At the ML-HSE06 level, a Li-on-Ca substitution in Zn3CaO4 [Cm, No. 8] (remark: further charges may be stable) shows a donor level (+1/0) above Ev of 0.7 eV. At the ML-r2SCAN with HSE06 band edges level, AlGaN2(10-10) with a Pt3Si overlayer (remark: this method failed a lab check) shows an n-type barrier height of 1.8 eV. At the ML-r2SCAN level, Ni2Cr [Pnma, No. 62] shows a plasma frequency ωp of 2.4 eV. According to ML-RPBE, the (121) surface of DyPdSi [Pnma] has a DFT (RPBE) adsorption energy for N* of -0.9 eV. According to ML-r2SCAN, a neutral O-site vacancy in NbNa3O4 [I-43m, No. 217] (μ_O at the O-rich limit) has a formation energy of 6.3 eV. At the ML-r2SCAN+rVV10 level, BL Bi4Te3S3 (remark: this method failed a lab check) shows a reversible work of separation per unit interface area of 0.28 J m⁻². At the ML-HSE06 level, a Zr-on-Sc substitution in ScAgSe2 [P-3m1, No. 164] (remark: further charges may be stable) shows a donor level (+1/0) above Ev of 1.3 eV. At the ML-r2SCAN+rVV10 with HSE06 band edges level, Ti on V's site in V2O3(SeO3)2 [P21/c] (in the growth that favours it most) (remark: further charges may be stable) shows a formation energy ΔEf with the Fermi level at the center of the bandgap of 1.5 eV.